This document contains no calculations or measurements, only machine-learned estimates of what each named method would give. Some random noise has been added.

The ML-HSE06 result for the overall cluster binding energy (all species neutral, positive when more stable than the fully separated parts) of a monovacancy with one Mg and two Bi substituted in its first shell in Ge is about 4.78 eV.
Checked the ML-r2SCAN segregation energy (energy change on moving the dopant from inside the semiconductor to its most stable interface site) for the S_Si substitutional defect located at the Si(111)/NbO boundary (remark: an idealized interface) and got -3.1 eV.
At the ML-r2SCAN+rVV10 level, the relaxed separation work for the Al3Sc(111)/TiSi2(001) (C49 structure) interface after the addition of 4.2 atoms of Mg per square nanometre (remark: this method has passed no lab check, and failed one on pairs that react) is 1.7 J/m2.
With ML-HSE06, the neutral-state binding energy for interstitial Ni in the first coordination shell of Cu at an interstitial site in bulk 2H-WSe2 is about 0.0 eV.
The ML-HSE06 association energy (energy released on pairing, with all species neutral) for interstitial Zn immediately neighbouring a single Te atom replacing Ge in germanium is 0.4 eV.
Note that the ML-r2SCAN segregation energy (negative when the best interface site is more stable than a site inside the semiconductor) for an interface between ScPd2Ga and Si(001) containing one Pt atom in an interstitial position (remark: an idealized interface) is about -2.1 eV.
Question: For the Cl interstitial added to the vacancy-dopant cluster Bi4V in Si (remark: all defects neutral), what is the interstitial-to-cluster binding energy in ML-HSE06? Answer: 0.70 eV.
The ML-r2SCAN+rVV10 number for the interfacial work of separation (both surfaces relaxed, impurity retained by the one that binds it more strongly) of the Rh(111)/K2NiF4-type Sr2TiO4(001) stack with S at 8.7 atoms per nm² between the layers (remark: this method failed a lab check: a work of adhesion's change between two substrates) is about 0.39 J/m².
Within the ML-r2SCAN+rVV10 approximation, the relaxed separation energy per unit area for the Pb(001)/Si-ended A15-type Mo3Si(110) junction incorporating 3.0 atoms of Cl per square nanometre (remark: this method has passed no lab check, and failed one on pairs that react) takes the value about 1.0 J/m².
Next is the Cu(111)/Al2O3(0001) (corundum structure) interface with an amount of S equivalent to 1/2 ML (remark: not checked against measurements), where ML-r2SCAN puts the work of separation (relaxed, with the impurity staying on whichever surface gives the lower energy) at 0.4 J/m².
The value we adopt for the ML-HSE06 association energy (energy released on pairing, with all species neutral) of one Li atom in an interstitial position with the Ag_i defect as its nearest neighbour in SiGe, ordered as zinc blende (the real alloy is random) is 0.74 eV.
We consider the Rh(001)/ThO2(111) (fluorite structure) stack with 3.7 C atoms per square nanometre between the layers (remark: this method failed a lab check: a work of adhesion's change between two substrates), for which the ML-r2SCAN+rVV10 interfacial work of separation (both surfaces relaxed, impurity retained by the one that binds it more strongly) is about 1.3 J/m².
Within ML-HSE06, the neutral-state binding energy for substitutional Ta on the Ga site as a nearest neighbour of a vacancy on the Ga sublattice in zinc-blende GaSb comes to 0.63 eV.
What does ML-r2SCAN give for the segregation energy (negative when the best interface site is more stable than a site inside the semiconductor) of the vanadium interstitial sitting between the Ni2Ga3 film and the Si(110) surface (remark: an idealized interface)? about -2.01 eV.
